Estimates for ideal, clean interfaces

ML-predicted r²SCAN+rVV10 gives trigonal Ta2C(01-11) on a monoclinic NbSb2(10-1) substrate a W_sep of 2.12 J m⁻².
ML-predicted r²SCAN+rVV10 predicts that cubic NiMnSb(100) on a cubic PbS(100) substrate (remark: this method failed a lab check: work of separation) has a W_sep of 1.67 J m⁻².
ML-predicted r²SCAN+rVV10 gives cubic FeRh(100) on a hexagonal YGa2(11-20) substrate a W_sep of 3.18 J m⁻².
ML-predicted r²SCAN+rVV10 predicts that Ba(110) on Ta-ended Ta2B(001) (CuAl2 structure) (remark: this method has passed no lab check, and failed one on pairs that react) has a W_sep of 1.91 J m⁻².
ML-predicted r²SCAN+rVV10 predicts that orthorhombic HfSi2(010) on an orthorhombic SrCO3(101) substrate (remark: this method failed a lab check: work of separation) has a W_sep of 0.82 J m⁻².
ML-predicted r²SCAN+rVV10 gives P4/nmm ZrS(001) on F-43m GaSb(110) (remark: this method failed a lab check: work of separation) a W_sep of 0.57 J m⁻².
ML-predicted r²SCAN+rVV10 predicts that tetragonal Mo2N(101) on a face-centered cubic Au(100) substrate has a W_sep of 3.8 J m⁻².
ML-predicted r²SCAN+rVV10 predicts that P-3m1 SrMg2N2(0001) on Pnma BaI2(001) has a W_sep of 0.43 J m⁻².
ML-predicted r²SCAN+rVV10 gives rhombohedral Bi(01-12) on an orthorhombic Ag2GeS3(110) substrate (remark: this method failed a lab check: work of separation) a W_sep of 0.62 J m⁻².
ML-predicted r²SCAN+rVV10 predicts that L12-ordered CuAu3(110) on an orthorhombic Pb3O4(100) substrate (remark: this method failed a lab check: work of separation) has a W_sep of 1.12 J m⁻².
ML-predicted r²SCAN+rVV10 gives cubic HfRu(100) on an α-Co2Si(001) substrate a W_sep of 4.73 J m⁻².
ML-predicted r²SCAN+rVV10 gives hexagonal NbB2(10-11) on a cubic Ir3Ge7(110) substrate a W_sep of 2.39 J m⁻².
ML-predicted r²SCAN+rVV10 gives Ag(001)/shcherbinaite-type V2O5(001) (remark: this method failed a lab check: a work of adhesion's change between two substrates) a W_sep of 0.85 J m⁻².
ML-predicted r²SCAN+rVV10 gives tetragonal TiAl3(112) on a B2 LiTl(111) substrate a W_sep of 1.47 J m⁻².
ML-predicted r²SCAN+rVV10 predicts that hexagonal Ti(0001) on a cubic ZnS(111)A substrate (remark: this method failed a lab check: work of separation) has a W_sep of 2.1 J m⁻².
ML-predicted r²SCAN+rVV10 gives tetragonal TaP(001) on a monoclinic Hf2Te(001) substrate a W_sep of 2.6 J m⁻².
ML-predicted r²SCAN+rVV10 gives hexagonal SrIn2P2(0001) on a cubic Tl2PtCl6(111) substrate a W_sep of 1.06 J m⁻².
ML-predicted r²SCAN+rVV10 predicts that hexagonal Zr(10-10) on a trigonal SrMg2Bi2(0001) substrate (remark: this method failed a lab check: work of separation) has a W_sep of 1.84 J m⁻².
ML-predicted r²SCAN+rVV10 gives cubic InP(100) on a tetragonal Cu2ZnSiTe4(001) substrate a W_sep of 1.31 J m⁻².
ML-predicted r²SCAN+rVV10 gives orthorhombic CuSe2(010) on an orthorhombic NiSi(111) substrate a W_sep of 1.86 J m⁻².
ML-predicted r²SCAN+rVV10 predicts that face-centered cubic Pd(110) on a monoclinic MgV2O6(001) substrate (remark: this method failed a lab check: work of separation) has a W_sep of 1.11 J m⁻².
ML-predicted r²SCAN+rVV10 predicts that inverse perovskite Ti3AlN(100) on a hexagonal PtSn(10-10) substrate has a W_sep of 2.39 J m⁻².
ML-predicted r²SCAN+rVV10 predicts that fcc Cu(110) on a full-Heusler Co2FeSi(110) substrate has a W_sep of 3.54 J m⁻².
ML-predicted r²SCAN+rVV10 gives body-centered cubic Ta(110) on a MgCu2-type ScNi2(111) substrate a W_sep of 4.91 J m⁻².